Properties predicted by machine learning for materials that may not exist (not first-principles results)

We ran ML-r2SCAN+rVV10 on Au(111) on B-ended AlB2(10−14) (aluminium diboride structure) (remark: this method failed a lab check) and found that its W$_{sep}$ is 2.41 J m⁻². We ran ML-HSE on Cr on Bi's site in Ca2BiVO6 (space group Cmc21) (remark: further charges may be stable) and found that its acceptor ionization energy (0/−1) is 3.05 eV. When non-crystalline GeS (atomic ratio Ge:S = 24:76) is calculated with an ML model of a learned potential, the dens. is 2.27 g/cm^3. When ZrMnCuAsS6 (space group C2/c) is calculated with ML-r2SCAN+rVV10 (remark: without LO-TO splitting), the highest phonon wavenumber at q = 0 (without LO–TO splitting) is 372 cm^-1. We ran ML-HSE06 + spin-orbit coupling on the CdSe$_{1-x}$Te$_x$ (x = 0.625)/MgTe heterojunction on a (001) GaAs$_{0.5625}$Sb$_{0.4375}$ substrate (remark: this method failed a lab check) and found that its conduction band discontinuity ΔE$_c$ (positive if higher in MgTe) is 0.98 eV. When amorphous Sn48Mg28Si24 oxide is calculated with ML-r2SCAN with HSE06's shift (remark: a learned potential made the glass; this method failed a lab check), the estimated Tauc gap is 3.31 eV. We ran ML-r2SCAN+rVV10 on CuInS$_2$(101) covered by SrBi$_2$O$_4$(100) (remark: this method failed a lab check) and found that its W$_{sep}$ is 0.39 J m⁻². When UTe3Rh2O15 (space group P21) is calculated with ML-r2SCAN+rVV10, the E$_{form}$ is -1.45 eV per atom. We ran an ML model of a dielectric-dependent hybrid + spin-orbit coupling on β-Al0.25In0.25Ga1.5O3/β-Al0.5Ga1.5O3 on β-AlGaO3(010) (remark: this method failed a lab check) and found that its conduction band discontinuity ΔE$_c$ (positive if higher in β-Al$_{0.5}$Ga$_{1.5}$O$_3$) is 0.57 eV. When amorphous Al64La22Si14 oxide is calculated with ML-r2SCAN with HSE06's shift (remark: a learned potential made the glass; this method failed a lab check), the estimated Tauc gap is 6.32 eV. When a Ga(010)/TiO2-ended BaTiO$_3$(001) stack is calculated with ML-r2SCAN+rVV10 with HSE06 band edges, the φ$_{Bn}$ is -0.02 eV. We ran ML-DD-r2SCANH with spin-orbit coupling on La2YSn9BrO16 (space group P-4) and found that its estimated bandgap energy is 3.10 eV.